Machine-learning estimates

Formula & Theory & Remark & Predicted Tauc gap [eV] \\
\hline
a-Se₀.₆₉Sb₀.₁₇Si₀.₁₄ & ML-r²SCAN with HSE06's shift & a learned potential made the glass; this method failed a lab check & 1.6 \\